Machine-learning estimates (not calculations).

With ML-r2SCAN+rVV10, we obtain for tetragonal Nb4N5(100) on cubic Li2Te(111) (remark: this method failed a lab check) a W_sep of 0.93 J m⁻².
Calculations on the Sc5Si3/Si(110) interface, with Se segregation with ML-r2SCAN with HSE06 band edges (remark: this method failed a lab check) yield a Schottky barrier Φ_n of 0.23 eV.